Calculated results with some random noise added

BN (F-43m), nearest-neighbour configuration of Mg on the B sublattice and Si at a site normally held by B
functional: approximate HSE06
binding energy (positive if they attract) (between neutral defects): 5.67 eV